Estimated by a model fitted to DFT

Q: What does ML-predicted r2SCAN+rVV10 give for an Au (100) (Fm-3m)/Hf₃AlN (021) (Cmcm) junction?
A: The work of separation W_sep is 4.1 J/m².

Q: What does ML-predicted r2SCAN+rVV10 give for Fd-3m PrMg2(100) on Fm-3m Cs2GeF6(110) (remark: this method failed a lab check: work of separation)?
A: The work of separation W_sep is 1.1 J/m².

Q: What does ML-predicted r2SCAN+rVV10 give for I4/mcm Zr2Ni(211) on Cmcm HfTe5(021)?
A: The work of separation W_sep is 2.9 J/m².

Q: What does ML-predicted r2SCAN+rVV10 give for a BaAg₅ (0001) (P6/mmm)/ZnAl₂O₄ (111) (Fd-3m) junction (remark: this method failed a lab check: work of separation)?
A: The work of separation W_sep is 2.5 J/m².

Q: What does ML-predicted r2SCAN+rVV10 give for a TaNi₃ (010) (Pmmn)/CdSe (110) (F-43m) junction (remark: this method failed a lab check: work of separation)?
A: The work of separation W_sep is 2.2 J/m².

Task: estimate the ML-predicted r2SCAN+rVV10 result for a Co (10-10) (P6₃/mmc)/BaAg₅ (0001) (P6/mmm) junction.
Answer: work of separation W_sep 2.3 J/m²

Task: estimate the ML-predicted r2SCAN+rVV10 result for a Sr₃BiN (110) (Pm-3m)/Sc₂Si₂O₇ (010) (C2/m) junction.
Answer: work of separation W_sep 1.6 J/m²

Task: estimate the ML-predicted r2SCAN+rVV10 result for an YPt₃ (100) (Pm-3m)/Co₂FeAl (100) (Fm-3m) junction.
Answer: work of separation W_sep 5.4 J/m²

Task: estimate the ML-predicted r2SCAN+rVV10 result for Pnnm NiSb2(110) on P4mm BaTiO3(110) (remark: this method failed a lab check: work of separation).
Answer: work of separation W_sep 0.8 J/m²